Surrogate-model predictions

rutile SnO2, As at the O position adjacent to Ca at the Sn position by surrogate HSE06 (remark: shallow levels aren't counted) -> E(1-/1+) - E_VBM 2.47 eV
β-Ga2O3 (space group C2/m), Ca on Ga's site next to a vacancy of Ga by ML-HSE06 -> binding energy of the complex (positive if bound) for neutral defects 1.84 eV
diamond-cubic C (space group Fd-3m, No. 227), Ag interstitial migration, q=0 by ML-estimated r2SCAN -> migration barrier 1.76 eV
bixbyite In2O3, interstitial Cr adjacent to interstitial F by ML-HSE06 (remark: shallow levels aren't counted) -> E(0/1+) - E_VBM 2.43 eV
HfSiO4 (space group I41/amd), Pd migration by the interstitial mechanism, zircon-type, charge +4 by ML-estimated r2SCAN -> migration barrier 1.43 eV
4H-SiC, N at the C position adjacent to Se at the Si position by ML-predicted HSE06 (remark: shallow levels aren't counted) -> E(0/1+) - E_VBM 2.82 eV
beta-Si3N4 (space group P63/m, No. 176), P at the N position adjacent to Ti at the Si position by estimated HSE06 (remark: shallow levels aren't counted) -> E(2+/3+) - E_VBM 0.57 eV
cubic BN, P at the N position adjacent to interstitial Mn by ML-HSE06 (remark: shallow levels aren't counted) -> E(2+/3+) - E_VBM 0.68 eV
zinc-blende ZnS (space group F-43m, No. 216), vacancy-mediated Ta diffusion on the Zn sublattice, q=0 by estimated HSE06 -> migration barrier 1.78 eV
wurtzite BeO (space group P63mc, No. 186), Ca at the Be position adjacent to W at the Be position by estimated HSE06 (remark: shallow levels aren't counted) -> E(1+/2+) - E_VBM 4.7 eV
rutile TiO2 (space group P42/mnm), S on O's site next to interstitial H by ML-estimated HSE06 (remark: shallow levels aren't counted) -> E(0/1+) - E_VBM 3.32 eV
hexagonal La2O3, C at the O position adjacent to Zn at the La position by estimated HSE06 -> binding energy of the complex (positive if bound) for C_O^{×} + Zn_La′ → (C_O–Zn_La)′ 1.21 eV
GaP, vacancy-mediated Y diffusion on the Ga sublattice, q=-3 by ML-estimated HSE06 -> migration barrier 2.33 eV
GaN, interstitial Be adjacent to interstitial Li by ML-HSE06 (remark: shallow levels aren't counted) -> E(1+/3+) - E_VBM 2.88 eV
cuprite Cu2O, interstitial Cr adjacent to interstitial Li by ML-estimated HSE06 (remark: shallow levels aren't counted) -> E(0/1+) - E_VBM 1.76 eV
monoclinic InGaZnO4 (space group P2/m, No. 10), Fe at the Zn position adjacent to Mn at the Zn position, ordered mixed crystal by estimated HSE06 -> binding energy of the complex (positive if bound) for Fe_Zn^{•} + Mn_Zn^{×} → (Fe_Zn–Mn_Zn)^{•} 0.17 eV
InP, interstitial Fe adjacent to interstitial vanadium by ML-estimated HSE06 (remark: shallow levels aren't counted) -> E(1+/2+) - E_VBM 0.68 eV
YOF (space group R-3m), Fe migration by the interstitial mechanism, rhombohedral, charge +3 by ML-predicted r2SCAN -> migration barrier 2.12 eV
ZnTe, F at the Te position adjacent to Sc at the Zn position by ML-estimated HSE06 (remark: shallow levels aren't counted) -> E(0/2+) - E_VBM 1.12 eV
monoclinic ZrO2 (space group P21/c), B on Zr's site next to Ti on Zr's site by surrogate HSE06 (remark: shallow levels aren't counted) -> E(2+/3+) - E_VBM 0.25 eV
Si, interstitial Be adjacent to interstitial vanadium by surrogate HSE06 -> binding energy of the complex (positive if bound) for Be_i^{×} + vanadium_i^{×} → (Be_i–vanadium_i)^{×} 1.11 eV
zinc-blende AlAs (space group F-43m), N on As's site next to interstitial O by surrogate HSE06 -> binding energy of the complex (positive if bound) for EF = Ev + Eg/2 0.56 eV
monoclinic HfO2, Mn at the Hf position adjacent to an O self-interstitial by surrogate HSE06 -> binding energy of the complex (positive if bound) for Mn_Hf′ + O_i^{×} → (Mn_Hf–O_i)′ 0.59 eV
tetragonal SrTiO3 (space group I4/mcm, No. 140), Y at the Ti position adjacent to the Sr vacancy by ML-estimated HSE06 -> binding energy of the complex (positive if bound) for Y_Ti′ + V_Sr^{×} + h⁺ → (Y_Ti–V_Sr)^{×} 0.49 eV